| compound | space group | system | theory | E$_{f}$ [eV] |
|---|---|---|---|---|
| Sc-Al-Fe compound Sc$_{2}$AlFe$_{3}$ | R$\bar{3}$m | neutral vacancy on the Fe sublattice ($\mathrm{V_{Fe}}$), at the Fe-rich extreme | ML-r2SCAN | 2.03 |
| monoclinic Ag₂AuTe₅ | C2/m, no. 12 | neutral Au vacancy (VAu), Au-rich | ML-r2SCAN | 0.71 |
| strontium titanium beryllium oxide Sr$_{2}$Ti$_{2}$BeO$_{2}$ | P3m1 | neutral vacancy on the Be sublattice ($\mathrm{V_{Be}}$), at the Be-rich extreme | ML-r2SCAN | 1.11 |
| NaLiBaGeS4 | I-4 | neutral S vacancy, S-rich | ML-r2SCAN | 2.35 |
| Ca-Pd-Ga compound Ca$_{2}$Pd$_{2}$Ga | C2/c | neutral vacancy on the Ca sublattice ($\mathrm{V_{Ca}}$), at the Ca-rich extreme | ML-r2SCAN | 2.36 |
| Sr2CaH2N3Cl3 | P4mm | neutral Cl vacancy, Cl-rich | ML-r2SCAN+rVV10 | 4.73 |
| S14 Se11 W8 | P$\bar{3}$ | neutral vacancy on the W sublattice ($\mathrm{V_{W}}$), at the W-rich extreme | ML-r2SCAN+rVV10 | 6.50 |
| As2 La1 O8 Sr1 | I$\bar{4}$ | neutral vacancy on the O sublattice ($\mathrm{V_{O}}$), at the O-rich extreme | ML-r2SCAN | -0.18 |